Source of all values: a machine-learned model estimating the named method's output, not calculations or measurements. Some random noise has been added.

The entry for Te on the Si sublattice where ScNi2Ga (relaxed from COD 1523490) meets Si(001) (remark: an idealized interface) records the ML-r2SCAN energy of segregation (dopant at the optimal interface site minus dopant in the semiconductor) as -1.60 eV.
Based on ML-r2SCAN, the interface segregation energy (referenced to the dopant inside the semiconductor, negative if the best interface site attracts it) for substitutional Zn sitting between the PdH (relaxed from COD 1539199) film and the Si(111) surface (remark: an idealized interface) is estimated at about -2.5 eV.
For a system consisting of an interstitial Al atom at the junction of YPb2 and Si(111) (remark: an idealized interface), the ML-r2SCAN dopant segregation energy (best interface site relative to the semiconductor interior, negative if the interface is preferred) is -2.0 eV.
This section concerns Mg on a host lattice site at the interface between W (bcc) and Ge(001) (remark: an idealized interface), whose interface segregation energy (referenced to the dopant inside the semiconductor, negative if the best interface site attracts it) in ML-r2SCAN is -2.1 eV.
For one Ta atom in an interstitial position at an interface site in the NiP3/Si(110) stack (remark: an idealized interface), we find the ML-r2SCAN bulk-to-interface segregation energy to be -2.2 eV.
The segregation energy per dopant atom that ML-r2SCAN assigns to a single Hf interstitial at the buried interface of amorphous Nb2O5-covered Si(001) (remark: an idealized interface; a learned potential made the glass) is about -3.98 eV.
For a single Te atom replacing Si at the interface of Si(001) with an overlayer of NiGe (MnP type) (remark: an idealized interface), the interface segregation energy at the ML-r2SCAN level of theory is -2.0 eV.
Modelling a single F interstitial at the boundary between SiGe(001) and a film of Re (remark: an idealized interface) with ML-r2SCAN, one finds that the segregation energy (negative when the best interface site is more stable than a site inside the semiconductor) is about -0.9 eV.
The predicted segregation energy (final minus initial energy as the dopant leaves the semiconductor interior for the best interface site) for one O atom in an interstitial position at the interface between YSb and Si(111) (remark: an idealized interface), using ML-r2SCAN, is about -1.6 eV.
System: the MoSi2/Ge(111) heterointerface hosting a single Ti interstitial (remark: an idealized interface); functional: ML-r2SCAN; energy of segregation (dopant at the optimal interface site minus dopant in the semiconductor): -2.9 eV.
Estimated interface segregation energy (lowest-energy interface site minus semiconductor bulk site) for the amorphous HfO1.22N0.52/SiGe(001) heterointerface hosting a substitutional Al atom (remark: an idealized interface; a learned potential made the glass) (ML-r2SCAN): -0.68 eV.
If ML-r2SCAN is used for an interstitial Fe atom at the interface of Ca5Ge3 on Si(110) (remark: an idealized interface), the resulting interface segregation energy is -1.7 eV.
Going by ML-r2SCAN, the segregation energy (dopant energy at the best interface site minus that inside the semiconductor) for substitutional Sn on the Si site at the interface of amorphous Tb2O3 on Si(001) (remark: an idealized interface; a learned potential made the glass) should be about 0.2 eV.
In ML-r2SCAN, the interface segregation energy associated with an interstitial S atom at the interface of Fe3Si (D03) on SiGe(110) (remark: an idealized interface) is -4.02 eV.
